{"formula": "P42/nmc HfO2(100) on P41212 TeO2(101)", "xc": "ML-r2SCAN+rVV10 with HSE06 band edges", "conduction band step from TeO₂ to HfO₂ [eV]": 1.78}
{"formula": "orthorhombic LiGa₃Ag₂Mg₂Hg₂S₁₀", "sg": "C222, No. 21", "case": "neutral V_{Ag} center", "xc": "ML-DFT-r2SCAN", "vacancy-induced change in total magnetic moment [μ_B]": 0.001}